Rough figures, taken from calculations and perturbed at random.

The approximate HSE06 + spin-orbit coupling functional places the conduction band offset ΔE_c (positive if lower in Al0.5625Ga0.4375As0.5Sb0.5) for the Al0.5625Ga0.4375As0.5Sb0.5–In0.125Al0.1875Ga0.6875As0.5625Sb0.4375 heterointerface, (001) orientation, at the in-plane lattice constant of InP at -0.38 eV.
For reference, the approximate r2SCAN+rVV10 with HSE06 band edges φ_Bn for MAX-phase Zr2InN(0001) on top of orthorhombic Zn2SnO4(010) [spinel (110)] (remark: this method failed a lab check: a barrier's change between two metals on one substrate) is about -0.62 eV.
Evaluating the metastable E(0/-1) - E_VBM for the (F_{O}–v_{Zr}) defect complex in ZrSiO4 (I4_1/amd) with approximate HSE06 gives about 0.80 eV.
Note that the approximate r²SCAN segregation energy E_seg from the In0.25Ga0.75N interior for the In0.25Ga0.75N/GaN(0001) heterojunction with an interfacial As_N defect (2D concentration of 2.85×10¹⁴ atoms per cm²) is about -0.15 eV.
For the Σ = 11 (113) boundary in copper with sulfur segregated to the large-volume substitutional site in a supercell 3 times the base cell, the mean segregation energy ΔE_seg per point defect at the approximate LDA (Quantum ESPRESSO, on a learned potential's structure) level of theory is about -0.03 eV.
